Rough figures, taken from calculations and perturbed at random

Formula, Symmetry, System, Functional, Charge-state transition level (0/-1) under the CBM [eV]
monoclinic HfO2, P21/c, Nb on Hf's site next to Y on Hf's site, approximate HSE06 hybrid DFT, 1.55